Estimates for ideal, clean interfaces

ML-estimated r2SCAN+rVV10 gives P6/mmm ThIr5(0001) on I4/mmm Pt2Si(101) a separation work of 3.66 J/m2.
ML-estimated r2SCAN+rVV10 gives Pnma Sr2Sn(100) on Pna21 ZnGeN2(100) a separation work of 1.84 J/m2.
ML-estimated r2SCAN+rVV10 predicts that F-43m GaSb(110) on Pnma GaO2H(100) has a separation work of 0.49 J/m2.
ML-estimated r2SCAN+rVV10 gives Pm-3m NbRh3(100) on P4/mmm TiAlN2(001) [rock salt (100)] a separation work of 3.49 J/m2.
ML-estimated r2SCAN+rVV10 predicts that Ge(111) [Fd-3m] deposited on BaCl2(001) [Pnma] has a separation work of 0.46 J/m2.
ML-estimated r2SCAN+rVV10 gives FePt(001) [P4/mmm] deposited on PbTiO3(210) [P4mm] (remark: this method failed a lab check: work of separation) a separation work of 2.19 J/m2.
ML-estimated r2SCAN+rVV10 gives ZrGe(110) [Pnma] deposited on Fe3O4(100) [Fd-3m] a separation work of 1.92 J/m2.
ML-estimated r2SCAN+rVV10 predicts that Fe(110) [Im-3m] deposited on NbIr3(110) [Pm-3m] has a separation work of 5.32 J/m2.
ML-estimated r2SCAN+rVV10 gives Fm-3m ThSe(100) on Ibam Ti6Ge5(010) a separation work of 1.96 J/m2.
ML-estimated r2SCAN+rVV10 gives Pm-3m ScPd3(100) on R-3m Sr3V2O8(0001) (remark: this method failed a lab check: work of separation) a separation work of 1.01 J/m2.
ML-estimated r2SCAN+rVV10 predicts that Im-3m Fe(110) on P-421m AgYTe2(001) (remark: this method failed a lab check: work of separation) has a separation work of 1.61 J/m2.
ML-estimated r2SCAN+rVV10 predicts that P-6m2 MoP(10-10) on Cmc21 WP2(010) has a separation work of 1.93 J/m2.
ML-estimated r2SCAN+rVV10 gives CsAu(110) [Pm-3m] deposited on SiC(110) [F-43m] a separation work of 1.16 J/m2.
ML-estimated r2SCAN+rVV10 predicts that AlAs(100) [F-43m] deposited on Mg2NF(001) [I41/amd] has a separation work of 1.41 J/m2.
ML-estimated r2SCAN+rVV10 predicts that LaSe(100) [Fm-3m] deposited on TiSi(110) [Pnma] has a separation work of 1.53 J/m2.
ML-estimated r2SCAN+rVV10 gives Sr3BiN(110) [Pm-3m] deposited on CuAlS2(110) [I-42d] a separation work of 1.14 J/m2.
ML-estimated r2SCAN+rVV10 gives MgAu(111) [Pm-3m] deposited on HfC(100) [Fm-3m] a separation work of 1.78 J/m2.
ML-estimated r2SCAN+rVV10 gives P6/mmm NbB2(0001) on P63/mmc Ta2GaC(0001) a separation work of 6.71 J/m2.
ML-estimated r2SCAN+rVV10 predicts that GaP(111)A [F-43m] deposited on CaMg2Sb2(0001) [P-3m1] has a separation work of 1.08 J/m2.
ML-estimated r2SCAN+rVV10 gives ScSb(100) [Fm-3m] deposited on BN(100) [F-43m] (remark: this method failed a lab check: work of separation) a separation work of 1.2 J/m2.
ML-estimated r2SCAN+rVV10 predicts that NbP(001) [I41md] deposited on CaGeN2(001) [I-42d] (remark: this method failed a lab check: work of separation) has a separation work of 2.8 J/m2.
ML-estimated r2SCAN+rVV10 predicts that I4/mcm Mo5Si3(100) on P42/mnm MoO2(001) has a separation work of 2.94 J/m2.
ML-estimated r2SCAN+rVV10 gives Co2FeAl(110) [Fm-3m] deposited on YSi(010) [Cmcm] a separation work of 2.49 J/m2.
ML-estimated r2SCAN+rVV10 gives NbB2(0001) [P6/mmm] deposited on Mo5Si3(101) [I4/mcm] a separation work of 4.88 J/m2.